Machine-learning estimates, not calculations

When CuZn(110)/YF3(001) (β-YF3 structure) is calculated with surrogate r2SCAN+rVV10 (remark: this method failed a lab check: a work of adhesion's change between two substrates), the work of separation is 0.57 J m⁻².
When rutile-type CoF2(101) with a cubic ScSb(100) overlayer is calculated with surrogate r2SCAN+rVV10 (remark: this method failed a lab check: work of separation), the work of separation is 0.89 J m⁻².
We ran surrogate r2SCAN+rVV10 on P63/mmc AuSn(10-11) on Pnnm Pd2B(110) and found that its work of separation is 2.28 J m⁻².
When cubic HfRu(100) with a cubic ScAl3(100) overlayer is calculated with surrogate r2SCAN+rVV10, the work of separation is 4.78 J m⁻².
We ran surrogate r2SCAN+rVV10 on trigonal Ac2O3(01-11) with a CsCl-type HoMg(110) overlayer (remark: this method failed a lab check: work of separation) and found that its work of separation is 1.25 J m⁻².
We ran surrogate r2SCAN+rVV10 on orthorhombic TlF(100) with a cubic Laves phase YNi2(110) overlayer (remark: this method failed a lab check: work of separation) and found that its work of separation is 1.18 J m⁻².
When trigonal La2O2S(0001) with a cubic BN(110) overlayer is calculated with surrogate r2SCAN+rVV10, the work of separation is 1.66 J m⁻².
We ran surrogate r2SCAN+rVV10 on rhombohedral CuRhO2(10-14) with a pyrite-type PdSb2(110) overlayer (remark: this method failed a lab check: work of separation) and found that its work of separation is 1.88 J m⁻².
We ran surrogate r2SCAN+rVV10 on cubic MgSe(100) with a rhombohedral CuGaO2(01-12) overlayer and found that its work of separation is 0.65 J m⁻².
We ran surrogate r2SCAN+rVV10 on pyrite-type PdSb2(100) with a β-Ta2N(0001) overlayer and found that its work of separation is 3.06 J m⁻².
When cubic NbO(100) with a cubic YB6(110) overlayer is calculated with surrogate r2SCAN+rVV10, the work of separation is 3.58 J m⁻².
We ran surrogate r2SCAN+rVV10 on tetragonal Nb3B2(100) with an orthorhombic AuSn4(010) overlayer and found that its work of separation is 2.84 J m⁻².
We ran surrogate r2SCAN+rVV10 on Pnma PtGe(101) on P6/mmm NbB2(0001) and found that its work of separation is 4.36 J m⁻².
We ran surrogate r2SCAN+rVV10 on R3m GeTe(11-20) on Fm-3m TbN(100) and found that its work of separation is 0.81 J m⁻².
When cubic LiZn(111) with an AlB2-type YbSi2(10-11) overlayer is calculated with surrogate r2SCAN+rVV10, the work of separation is 1.37 J m⁻².
We ran surrogate r2SCAN+rVV10 on Fm-3m Au(111) on Cmce Ga(100) and found that its work of separation is 1.92 J m⁻².